Machine-learning estimates, not calculations

## HfO2 in Pca21, defect pair of a substitutional W impurity at the Hf site and an O vacancy (WHf–VO)
ML-DFT-HSE06 results
binding energy of the complex (> 0 is attractive) for (W_{Hf}-V_{O}) (q = -3) from W_{Hf} (q = -3) + V_{O} (q = 0): 1.66 eV

## GaN, defect pair of a substitutional Si impurity at the Ga site and a N vacancy (SiGa–VN)
estimated DFT-HSE06 results
binding energy of the complex (> 0 is attractive) for (Si_{Ga}-V_{N}) (q = 0) from Si_{Ga} (q = +1) + V_{N} (q = -1): 0.29 eV

## h-BN in P63/mmc, Ni on B's site next to a vacancy of B
ML-estimated DFT-HSE06 results
binding energy of the complex (> 0 is attractive) for (Ni_{B}-V_{B}) (q = -1) from Ni_{B} (q = 0) + V_{B} (q = -1): 2.48 eV

## alpha-Al2O3, defect pair of a substitutional Sr impurity at the Al site and a substitutional Ti impurity at the Al site (SrAl–TiAl)
ML-DFT-HSE06 results
binding energy of the complex (> 0 is attractive) for (Sr_{Al}-Ti_{Al}) (q = +2) from Sr_{Al} (q = +1) + Ti_{Al} (q = +1): 0.15 eV

## InGaZnO4 in P2/m, defect pair of a substitutional La impurity at the Zn site and a substitutional Y impurity at the In site (LaZn–YIn), ordered alloy
ML-estimated DFT-HSE06 results
binding energy of the complex (> 0 is attractive) for neutral pair from neutral constituents: 0.09 eV

## GaSb, defect pair of a substitutional F impurity at the Sb site and a Ga vacancy (FSb–VGa)
surrogate DFT-HSE06 results
binding energy of the complex (> 0 is attractive) for EF at the CBM: 0.96 eV

## zinc-blende ZnS in F-43m, F on S's site next to Ti on Zn's site
ML-estimated DFT-HSE06 results
binding energy of the complex (> 0 is attractive) for (F_{S}-Ti_{Zn}) (q = -1) from F_{S} (q = -1) + Ti_{Zn} (q = 0): 0.76 eV

## 4H-SiC in P63mc, Be on Si's site next to Cl on Si's site
ML-DFT-HSE06 results
binding energy of the complex (> 0 is attractive) for neutral pair from neutral constituents: 4.25 eV

## α-quartz SiO2 in P3221, As on Si's site next to interstitial vanadium (V, which isn't a vacancy)
ML-predicted DFT-HSE06 results
binding energy of the complex (> 0 is attractive) for neutral pair from neutral constituents: 3.76 eV

## beta-Si3N4, defect pair of a substitutional Ca impurity at the Si site and Mn at an interstitial site (Ca_{Si}–Mn_{i})
surrogate DFT-HSE06 results
binding energy of the complex (> 0 is attractive) for (Ca_{Si}-Mn_{i}) (q = -2) from Ca_{Si} (q = -2) + Mn_{i} (q = 0): 0.54 eV

## InP, defect pair of a substitutional Ge impurity at the In site and N at an interstitial site (Ge_{In}–N_{i})
ML-DFT-HSE06 results
binding energy of the complex (> 0 is attractive) for neutral pair from neutral constituents: 1.25 eV

## zinc-blende GaAs in F-43m, Te on As's site next to interstitial Ni
estimated DFT-HSE06 results
binding energy of the complex (> 0 is attractive) for EF at midgap: 0.05 eV

## monoclinic ZrO2 in P21/c, I on O's site next to a vacancy of O
ML-estimated DFT-HSE06 results
binding energy of the complex (> 0 is attractive) for (I_{O}-V_{O}) (q = +5) from I_{O} (q = +3) + V_{O} (q = +2): 0.1 eV

## HfZrO4 in Pc, defect pair of a substitutional Cd impurity at the Hf site and a substitutional Mg impurity at the Hf site (CdHf–MgHf), ordered alloy
surrogate DFT-HSE06 results
binding energy of the complex (> 0 is attractive) for (Cd_{Hf}-Mg_{Hf}) (q = +1) from Cd_{Hf} (q = 0) + Mg_{Hf} (q = +1): 1.08 eV

## cubic diamond (C), defect pair of Ga on a lattice site and Se on a lattice site (GaC–SeC)
estimated DFT-HSE06 results
binding energy of the complex (> 0 is attractive) for (Ga_{C}-Se_{C}) (q = +1) from Ga_{C} (q = -1) + Se_{C} (q = +2): 2.5 eV

## monoclinic Ga2O3, defect pair of a substitutional Fe impurity at the Ga site and a substitutional Sb impurity at the Ga site (FeGa–SbGa)
ML-predicted DFT-HSE06 results
binding energy of the complex (> 0 is attractive) for Fermi level at the host's own trapped hole's level: -0.35 eV

## wurtzite ZnO in P63mc, #186, pair made of a B-on-Zn substitution and a N interstitial defect
ML-estimated DFT-HSE06 results
binding energy of the complex (> 0 is attractive) for (B_{Zn}-N_{i}) (q = +3) from B_{Zn} (q = +1) + N_{i} (q = +2): 0.19 eV

## zinc-blende SiGe, defect pair of a substitutional B impurity at the Si site and a substitutional Sc impurity at the Ge site (BSi–ScGe), ordered alloy
ML-DFT-HSE06 results
binding energy of the complex (> 0 is attractive) for (B_{Si}-Sc_{Ge}) (q = 0) from B_{Si} (q = -1) + Sc_{Ge} (q = -1) + 2 h⁺: 0.28 eV

## cubic In2O3, defect pair of a substitutional Hf impurity at the In site and a substitutional Sn impurity at the In site (HfIn–SnIn)
ML-DFT-HSE06 results
binding energy of the complex (> 0 is attractive) for neutral pair from neutral constituents: -0.34 eV

## cuprite Cu2O, defect pair of a substitutional N impurity at the O site and a substitutional Ti impurity at the Cu site (NO–TiCu)
ML-DFT-HSE06 results
binding energy of the complex (> 0 is attractive) for (N_{O}-Ti_{Cu}) (q = +1) from N_{O} (q = 0) + Ti_{Cu} (q = +1): 0.44 eV

## Ge, defect pair of Ni at an interstitial site and Ni at an interstitial site (Ni_{i}–Ni_{i})
ML-predicted DFT-HSE06 results
binding energy of the complex (> 0 is attractive) for neutral pair from neutral constituents: 0.15 eV

## CuAu-type InGaAs2, defect pair of a substitutional Re impurity at the In site and Fe at an interstitial site (Re_{In}–Fe_{i}), ordered alloy
estimated DFT-HSE06 results
binding energy of the complex (> 0 is attractive) for (Re_{In}-Fe_{i}) (q = +2) from Re_{In} (q = +1) + Fe_{i} (q = +1): 0.08 eV

## α-SnO, defect pair of a substitutional Al impurity at the Sn site and a substitutional P impurity at the O site (AlSn–PO)
ML-DFT-HSE06 results
binding energy of the complex (> 0 is attractive) for (Al_{Sn}-P_{O}) (q = 0) from Al_{Sn} (q = +1) + P_{O} (q = -1): 0.63 eV